Surrogate-model predictions

Compound	Space group	Case	Theory	Remark	Result
monoclinic HfO2	P21/c	Li on Hf's site next to S on O's site	ML-hybrid DFT (HSE06)	-	binding energy (positive if they attract) (Fermi level at the host's own trapped hole's level) 3.89 eV
alpha-Al2O3	No. 167	Cr_i-Zr_Al complex	ML-predicted hybrid DFT (HSE06)	-	binding energy (positive if they attract) (Zr_Al(+1) + Cr_i(+2) → Zr_Al–Cr_i(+3)) -0.65 eV
monoclinic ZrO2	P21/c	Y on Zr's site next to interstitial Cl	ML-predicted hybrid DFT (HSE06)	shallow levels aren't counted	transition level above valence band (-1/-2) 3.77 eV
Si2N2O	No. 36	V_Si-Sr_Si complex	ML-estimated hybrid DFT (HSE06)	-	binding energy (positive if they attract) (Sr_Si(-1) + v_Si(0) → Sr_Si–v_Si(-1)) 3.17 eV
romarchite (SnO)	-	V_O-I_O complex	estimated hybrid DFT (HSE06)	shallow levels aren't counted	transition level above valence band (+3/+1) 0.06 eV
wurtzite GaN	-	W_Ga-Ge_Ga complex	estimated hybrid DFT (HSE06)	-	binding energy (positive if they attract) (Ge_Ga(+1) + W_Ga(+1) → Ge_Ga–W_Ga(+2)) -0.4 eV
bulk 2H-MoS2	-	diffusion of interstitial oxygen, neutral	surrogate DFT (r2SCAN)	-	migration barrier 1.36 eV
zinc-blende GaAs	F-43m	Fe on Ga's site next to Sn on Ga's site	ML-estimated hybrid DFT (HSE06)	-	binding energy (positive if they attract) (Fe_Ga(-1) + Sn_Ga(+1) → Fe_Ga–Sn_Ga(0)) 0.32 eV
ordered Hf0.5Zr0.5O2	No. 7	N_i-Ti_Hf complex, an ordered alloy	estimated hybrid DFT (HSE06)	-	binding energy (positive if they attract) (Ti_Hf(-2) + N_i(-1) → Ti_Hf–N_i(-3)) 0 eV
3C-SiC	-	Ge_C-As_C complex	ML-predicted hybrid DFT (HSE06)	shallow levels aren't counted	transition level above valence band (+2/+1) 0.1 eV
low quartz (SiO2)	-	Y_Si-Mg_Si complex	ML-hybrid DFT (HSE06)	-	binding energy (positive if they attract) (Fermi level at mid-gap) -0.29 eV
2H-AlN	-	Sn_Al-O_N complex	ML-estimated hybrid DFT (HSE06)	shallow levels aren't counted	transition level above valence band (0/-2) 5.26 eV
rutile GeO2	No. 136	N_i-Lu_Ge complex	ML-predicted hybrid DFT (HSE06)	-	binding energy (positive if they attract) (Fermi level at the conduction band's bottom) -0.04 eV
InGaZnO4	P2/m	Cd on Zn's site next to a vacancy of O, an ordered alloy	ML-hybrid DFT (HSE06)	shallow levels aren't counted	transition level above valence band (+2/0) 2.3 eV
wurtzite ZnO	No. 186	C_O-Ag_Zn complex	estimated hybrid DFT (HSE06)	shallow levels aren't counted	transition level above valence band (+5/+3) 0.19 eV
bixbyite In2O3	-	N_O-Ca_In complex	estimated hybrid DFT (HSE06)	-	binding energy (positive if they attract) (Ca_In(0) + N_O(+4) → Ca_In–N_O(+4)) 2.26 eV